In place of calculations or measurements, all entries below give a machine-learned model's estimate of what the named method would yield. Some random noise has been added.

Using surrogate hybrid DFT (HSE06), we find that the binding energy of the complex (neutral pair from neutral constituents, positive if bound) for C<sub>O</sub>–Mg<sub>Ce</sub> in ceria (CeO<sub>2</sub>) (Fm-3m) is 3.6 eV.
System: Nb on Ge's site next to interstitial Hf in diamond-cubic Ge (Fd-3m); functional: surrogate hybrid DFT (HSE06); binding energy (positive if they attract) (between neutral defects): about 1.6 eV.
The surrogate DFT (r2SCAN) value of the bulk-to-interface segregation energy for As at a site normally held by Si where V$_3$Pd (relaxed from COD 1523039) meets Si(110) (remark: an idealized interface) is -1.1 eV.
Property: total cluster binding energy; system: a single SnSi2V defect in germanium (Ge) (remark: all defects neutral); surrogate hybrid DFT (HSE06) value: about 1.1 eV.
